Formula, Theory, Dipole-induced potential shift at the interface [eV]
RhSi(100) [P2_13]/PtS2(0001) [P-3m1] interface, ML-r2SCAN+rVV10, -0.56
Fe(100) [Im-3m]/KLuS2(0001) [R-3m] interface, ML-r2SCAN+rVV10, 1.87
NiAs(10-10) [P6_3/mmc]/La2O3(0001) [P-3m1] interface, ML-r2SCAN+rVV10, 1.28
BN(0001) [P6_3/mmc]/BaF2(110) [Fm-3m] interface, ML-r2SCAN+rVV10, 0.06
"NaCl(100) [Fm-3m]/LaAlO3(10-11) [R-3c] interface, lattice match 2", ML-r2SCAN+rVV10, 0.46
RbLuSe2(0001) [R-3m]/CuGaSe2(110) [I-42d] interface, ML-r2SCAN+rVV10, -2.76
TiAl(110) [P4/mmm]/RbBr(100) [Fm-3m] interface, ML-r2SCAN+rVV10, 1.94
"ZnGeN2(010) [Pna2_1]/Ge(100) [Fd-3m] interface, lattice match 3", ML-r2SCAN+rVV10, 0.37
Hf3AlN(001) [Cmcm]/InSe(0001) [P-6m2] interface, ML-r2SCAN+rVV10, -1.30
Sr4P2O(001) [I4/mmm]/Ge(110) [Fd-3m] interface, ML-r2SCAN+rVV10, -2.15
C2/m BiS2(10-1) on P63/mmc AgCoO2(0001), ML-r2SCAN+rVV10, 0.87
ThCu2P2(0001) [P-3m1]/GeTe(110) [Fm-3m] interface, ML-r2SCAN+rVV10, 0.07
Sr2Si(100) [Pnma]/Ba3P4(110) [Fdd2] interface, ML-r2SCAN+rVV10, -0.38
PbS(110) [Fm-3m]/NbFeSb(110) [F-43m] interface, ML-r2SCAN+rVV10, -0.19
"ZnP2(001) [P4_32_12]/Sr3P2O8(01-12) [R-3m] interface, lattice match 2", ML-r2SCAN+rVV10, 1.21
"CaF2(111) [Fm-3m]/NaI(110) [Fm-3m] interface, lattice match 2", ML-r2SCAN+rVV10, -0.43
BaSnO3(100) [Pm-3m]/TaON(100) [P2_1/c] interface, ML-r2SCAN+rVV10, -1.46
WSi2(001) [I4/mmm]/TeO2(101) [P4_12_12] interface, ML-r2SCAN+rVV10, 0.19
CoGa(110) [Pm-3m]/CuInSe2(110) [I-42d] interface, ML-r2SCAN+rVV10, 0.41
LaPb3(110) [Pm-3m]/Y2O3(110) [Ia-3] interface, ML-r2SCAN+rVV10, 1.63
Cmcm Sr3Sn2O7(100) on F-43m GaP(100), ML-r2SCAN+rVV10, -2.58
SnO2(100) [P4_2/mnm]/K3P(0001) [P6_3/mmc] interface, ML-r2SCAN+rVV10, 3.57
Bi2GeO5(110) [Cmc2_1]/Ga2AsP(100) [P-4m2] [zincblende (110)] interface, ML-r2SCAN+rVV10, -1.86
LaMg(100) [Pm-3m]/TiO2(110) [P4_2/mnm] interface, ML-r2SCAN+rVV10, -2.54
WB(001) [I4_1/amd]/AlF3(11-20) [R-3c] interface, ML-r2SCAN+rVV10, -1.63
Ga2O3(100) [C2/m]/PbZrO3(100) [Pbam] interface, ML-r2SCAN+rVV10, 0.53
SrO(100) [Fm-3m]/NaTmS2(10-14) [R-3m] interface, ML-r2SCAN+rVV10, -2.19
P63/mmc K3As(10-10) on F-43m GaSb(110), ML-r2SCAN+rVV10, -2.36
P21/c La2SiO5(10-1) on Ia-3 Gd2O3(110), ML-r2SCAN+rVV10, 1.01
I41/amd ZrSiO4(100) on P63mc CdSe(10-10), ML-r2SCAN+rVV10, -0.14
MoO2(100) [P2_1/c]/TiO2(101) [I4_1/amd] interface, ML-r2SCAN+rVV10, -0.95
CaI2(0001) [P-3m1]/CdAs2O6(10-11) [P-31m] interface, ML-r2SCAN+rVV10, -0.28